ML-r2SCAN+rVV10 gives TiTc2Te (Fm-3m) a modulus of rigidity (G) of 106 GPa.